Estimates for ideal, clean interfaces

{"formula": "ZnF2(100) [P42/mnm]/Rb2O(100) [Fm-3m] stack", "xc": "estimated r2SCAN+rVV10", "ideal work of separation (W_sep) [J/m²]": 0.6}
{"formula": "TiB2(0001) [P6/mmm]/InF3(0001) [R-3c] stack", "xc": "estimated r2SCAN+rVV10", "remark": "this method failed a lab check: work of separation", "ideal work of separation (W_sep) [J/m²]": 5.1}
{"formula": "AlN(11-20) [P63mc]/Li3N(10-10) [P6/mmm] stack", "xc": "estimated r2SCAN+rVV10", "ideal work of separation (W_sep) [J/m²]": 1.5}
{"formula": "SrAg5(10-10) [P6/mmm]/CoGe(100) [C2/m] stack", "xc": "estimated r2SCAN+rVV10", "ideal work of separation (W_sep) [J/m²]": 1.9}
{"formula": "C2/m Hf2Te(001) on I4/mmm Rb2HgO2(001)", "xc": "estimated r2SCAN+rVV10", "remark": "this method failed a lab check: work of separation", "ideal work of separation (W_sep) [J/m²]": 0.2}
{"formula": "SiSe2(010) [Ibam]/ZnTe(100) [F-43m] stack", "xc": "estimated r2SCAN+rVV10", "ideal work of separation (W_sep) [J/m²]": 0.3}
{"formula": "Ni2In3(10-10) [P-3m1]/PrB6(111) [Pm-3m] stack", "xc": "estimated r2SCAN+rVV10", "ideal work of separation (W_sep) [J/m²]": 1.8}
{"formula": "P-31c Ti3O(0001) on Im-3m Na(110)", "xc": "estimated r2SCAN+rVV10", "ideal work of separation (W_sep) [J/m²]": 1.4}
{"formula": "TaN(10-10) [P-6m2]/CuSbS2(001) [Pnma] stack", "xc": "estimated r2SCAN+rVV10", "remark": "this method failed a lab check: work of separation", "ideal work of separation (W_sep) [J/m²]": 0.7}
{"formula": "P63/mmc Cr2AlC(10-10) on P63/mmc PtSn(10-10)", "xc": "estimated r2SCAN+rVV10", "ideal work of separation (W_sep) [J/m²]": 1.7}
{"formula": "CoAl(110)/Na2O(111) stack", "xc": "estimated r2SCAN+rVV10", "remark": "this method failed a lab check: a work of adhesion's change between two substrates", "separation work [J/m²]": 0.6}
{"formula": "Fm-3m La(100) on P63/m Si3N4(10-10)", "xc": "estimated r2SCAN+rVV10", "remark": "this method failed a lab check: work of separation", "ideal work of separation (W_sep) [J/m²]": 3.1}
{"formula": "RbN3(112) [I4/mcm]/HfSiO4(110) [I41/amd] stack", "xc": "estimated r2SCAN+rVV10", "ideal work of separation (W_sep) [J/m²]": 0.6}
{"formula": "NbAu2(11-20) [P6/mmm]/LaOF(001) [P4/nmm] stack", "xc": "estimated r2SCAN+rVV10", "remark": "this method failed a lab check: work of separation", "ideal work of separation (W_sep) [J/m²]": 1.3}
{"formula": "YSi2(11-20) [P6/mmm]/Ir(100) [Fm-3m] stack", "xc": "estimated r2SCAN+rVV10", "ideal work of separation (W_sep) [J/m²]": 4.6}
{"formula": "TaN(10-10) [P-6m2]/Zr5Al3C(10-10) [P63/mcm] stack", "xc": "estimated r2SCAN+rVV10", "ideal work of separation (W_sep) [J/m²]": 2.7}
{"formula": "LaZn(100) [Pm-3m]/Cu(111) [Fm-3m] stack", "xc": "estimated r2SCAN+rVV10", "ideal work of separation (W_sep) [J/m²]": 2.7}
{"formula": "I4/mcm Ir3Si(001) on Pm-3m YAg(110)", "xc": "estimated r2SCAN+rVV10", "ideal work of separation (W_sep) [J/m²]": 4.3}
{"formula": "Ru(0001) [P63/mmc]/Ca3WO6(001) [P21/c] stack", "xc": "estimated r2SCAN+rVV10", "remark": "this method failed a lab check: work of separation", "ideal work of separation (W_sep) [J/m²]": 1.4}
{"formula": "ThRh3(110) [Pm-3m]/K2SO4(100) [Pnma] stack", "xc": "estimated r2SCAN+rVV10", "remark": "this method failed a lab check: work of separation", "ideal work of separation (W_sep) [J/m²]": 0.7}
{"formula": "I4/mmm WSi2(001) on Pm-3m Sc3InN(110)", "xc": "estimated r2SCAN+rVV10", "ideal work of separation (W_sep) [J/m²]": 2.8}
{"formula": "WN(10-10) [P-6m2]/Ba2ZnBi2(010) [Ibam] stack", "xc": "estimated r2SCAN+rVV10", "remark": "this method failed a lab check: work of separation", "ideal work of separation (W_sep) [J/m²]": 0.9}
{"formula": "Ti3AlC(111) [Pm-3m]/PtSe2(0001) [P-3m1] stack", "xc": "estimated r2SCAN+rVV10", "ideal work of separation (W_sep) [J/m²]": 2.1}
{"formula": "Ru(0001)/YOF(0001) stack", "xc": "estimated r2SCAN+rVV10", "remark": "this method failed a lab check: a work of adhesion's change between two substrates", "separation work [J/m²]": 0.6}
{"formula": "Pb(110) [Fm-3m]/NiAs(10-10) [P63/mmc] stack", "xc": "estimated r2SCAN+rVV10", "ideal work of separation (W_sep) [J/m²]": 1.6}
{"formula": "P4/mbm Hf3Ge2(110) on Fd-3m SrPd2(111)", "xc": "estimated r2SCAN+rVV10", "ideal work of separation (W_sep) [J/m²]": 2.8}
{"formula": "P4/mmm FePt(101) on Pnnm FeP2(010)", "xc": "estimated r2SCAN+rVV10", "remark": "this method failed a lab check: work of separation", "ideal work of separation (W_sep) [J/m²]": 3.1}
{"formula": "Fm-3m Cu(111) on Pm-3m AuZn(100)", "xc": "estimated r2SCAN+rVV10", "ideal work of separation (W_sep) [J/m²]": 3}
{"formula": "Cmcm YGe(001) on P42/mnm TaO2(110)", "xc": "estimated r2SCAN+rVV10", "ideal work of separation (W_sep) [J/m²]": 1.7}
{"formula": "Sr(001)/TaC(110) stack", "xc": "estimated r2SCAN+rVV10", "remark": "this method has passed no lab check, and failed one on pairs that react", "separation work [J/m²]": 2.7}
{"formula": "R-3m CdCl2(0001) on C2/c BiVO4(110)", "xc": "estimated r2SCAN+rVV10", "ideal work of separation (W_sep) [J/m²]": 0.3}
{"formula": "Pm-3m ScRh3(111) on Pm-3m PaIr3(100)", "xc": "estimated r2SCAN+rVV10", "ideal work of separation (W_sep) [J/m²]": 4.4}